Estimated by a model fitted to DFT

film of hexagonal Hf₅Si₃(0001) on FeB-type zirconium monogermanide (001) by surrogate r²SCAN+rVV10 => work of separation 3.25 J m-2